Estimated by a model fitted to DFT

Crystal	Symmetry	Case	Method	Result
beta-Si3N4	No. 176	pair made of an O interstitial defect and a Sr substitutional on Si	ML-HSE06 hybrid DFT	association energy (positive = bound) for Sr_Si⁺ + O_i⁺ ⇌ (Sr_Si-O_i)²⁺ 1.83 eV
anatase TiO2	-	pair made of a Zr substitutional on Ti and a Mo substitutional on Ti	ML-HSE06 hybrid DFT	association energy (positive = bound) for Mo_Ti⁰ + Zr_Ti⁰ ⇌ (Mo_Ti-Zr_Ti)⁰ -0.02 eV